# ML estimates for materials that may not exist

Formula	Space group	System	Functional	Remark	Result
amorphous In50Ti26Zn24 oxide	-	-	ML-r²SCAN+rVV10	a learned potential made the glass	energy of formation from the elements -2.20 eV atom⁻¹
glassy SiPbOx (Si:Pb = 80:20)	-	-	ML-r²SCAN+rVV10	a learned potential made the glass	elastic modulus (E) 51.4 GPa
SrPdSi	P213	(111) surface	ML-RPBE	-	DFT (RPBE) adsorption energy for N* -0.49 eV
CaZnScO4·H2O	Cc, #9	-	ML-r²SCAN	-	static k value 11.0